Machine-learning estimates, not calculations

P63/mmc AuSn(10-11) on Pnnm NiSb2(101)
functional: surrogate r2SCAN+rVV10
work of separation: 1.35 J/m²

Fm-3m Ca(111) on P63/mmc ZrNi3(0001)
functional: surrogate r2SCAN+rVV10
work of separation: 2.42 J/m²

CsCl-type SmRh(110) on c-BN(110)
functional: surrogate r2SCAN+rVV10
remark: this method failed a lab check: work of separation
work of separation: 1.87 J/m²

A15 Cr3Si(110) on antiperovskite Sr3BiN(110)
functional: surrogate r2SCAN+rVV10
remark: this method failed a lab check: work of separation
work of separation: 2.31 J/m²

Fm-3m Cu(110) on I41/a SrMoO4(101)
functional: surrogate r2SCAN+rVV10
remark: this method failed a lab check: work of separation
work of separation: 0.76 J/m²

Cmce CoGe2(201) on P63/mmc MoS2(0001)
functional: surrogate r2SCAN+rVV10
remark: this method failed a lab check: work of separation
work of separation: 0.67 J/m²

rhombohedral As(0001) on scheelite-type CaZnF4(112)
functional: surrogate r2SCAN+rVV10
remark: this method failed a lab check: work of separation
work of separation: 0.44 J/m²

fcc Ag(100) on cuprite Cu2O(110)
functional: surrogate r2SCAN+rVV10
remark: this method failed a lab check: work of separation
work of separation: 1.8 J/m²

Os(0001) on ScPO4(100)
functional: surrogate r2SCAN+rVV10
remark: this method failed a lab check: a work of adhesion's change between two substrates
work of separation: 0.72 J/m²

Pnma PtGe(001) on Pnma NiSi(111)
functional: surrogate r2SCAN+rVV10
work of separation: 2.88 J/m²

orthorhombic Co2Si(100) on hexagonal Cr2AlC(0001)
functional: surrogate r2SCAN+rVV10
work of separation: 5.16 J/m²

bcc Ta(110) on cubic LaRh2(111)
functional: surrogate r2SCAN+rVV10
work of separation: 3.3 J/m²

tetragonal TiAl3(001) on tetragonal Ta2Se(001)
functional: surrogate r2SCAN+rVV10
work of separation: 1.16 J/m²

C49 ZrSi2(010) on hexagonal Ru(10-10)
functional: surrogate r2SCAN+rVV10
work of separation: 5.34 J/m²

D022 NbGa3(101) on cubic CdF2(111)
functional: surrogate r2SCAN+rVV10
remark: this method failed a lab check: work of separation
work of separation: 1.19 J/m²

Pnnm PtGe2(010) on C2/m Ga2O3(100)
functional: surrogate r2SCAN+rVV10
remark: this method failed a lab check: work of separation
work of separation: 0.94 J/m²